Machine-learning estimates, not calculations

Ti₅Si₄(101) (P4₁2₁2) on potassium bromide (110) (Fm-3m) by surrogate r2SCAN+rVV10 (remark: this method failed a lab check: work of separation) -> work of separation 0.7 J/m²
silver(111)/TiAl-terminated antiperovskite-structured Ti₃AlN(001) by surrogate r2SCAN+rVV10 (remark: this method has passed no lab check, and failed one on pairs that react) -> work of separation 2.4 J/m²
Fm-3m YH2(111) on P-3m1 Ni2In3(0001) by surrogate r2SCAN+rVV10 -> work of separation 1.5 J/m²
LaRh₂(100) (Fd-3m) on molybdenum disilicide (110) (I4/mmm) by surrogate r2SCAN+rVV10 -> work of separation 3.5 J/m²
TiIr₃(110) (Pm-3m) on magnesium silicide (111) (Fm-3m) by surrogate r2SCAN+rVV10 (remark: this method failed a lab check: work of separation) -> work of separation 3.8 J/m²
niobium nitride (10-10) (P-6m2) on zinc gallium telluride (100) (I-4) by surrogate r2SCAN+rVV10 (remark: this method failed a lab check: work of separation) -> work of separation 0.3 J/m²
iridium(111) (Fm-3m) on iron carbide (010) (Pnma) by surrogate r2SCAN+rVV10 -> work of separation 5.8 J/m²
Hf₃Si₂(110) (P4/mbm) on magnesium diboride (10-11) (P6/mmm) by surrogate r2SCAN+rVV10 -> work of separation 4 J/m²
Zr₅Si₃(10-10) (P6₃/mcm) on SrHg(110) (Pm-3m) by surrogate r2SCAN+rVV10 -> work of separation 2.1 J/m²
P4/mmm TiAl(101) on Pm-3m ThRh3(111) by surrogate r2SCAN+rVV10 -> work of separation 4.5 J/m²
zinc carbonate (10-14) (R-3c) on aluminum fluoride (01-12) (R-3c) by surrogate r2SCAN+rVV10 -> work of separation 0.8 J/m²
scandium diboride (11-20) (P6/mmm) on silver subfluoride (01-11) (P-3m1) by surrogate r2SCAN+rVV10 -> work of separation 2.6 J/m²